Estimates from a network trained on simulations for known or invented materials (not first-principles results):

With an ML model of a dielectric-dependent hybrid + spin-orbit coupling, we obtain for LaAl0.25In0.75O3/BiAl0.5Y0.5O3 on SrHfO3(001) (remark: this method failed a lab check) a ΔE$_v$ (LaAl$_{0.25}$In$_{0.75}$O$_3$ relative to BiAl$_{0.5}$Y$_{0.5}$O$_3$) of -0.38 eV.
With ML-DD-RSH-CAM, we obtain for an As-on-Be antisite defect (As$_{Be}$) in BeSiAs$_2$ in I$\bar{4}$2d (remark: further charges may be stable) a charge-state transition level (0/-) referenced to the VBM of 1.68 eV.